Machine-learning estimates, not calculations

zinc-blende AsGa, Fe–vacancy pair moving on the Ga sublattice, doubly positive | ML-r²SCAN | migration barrier: 2.25 eV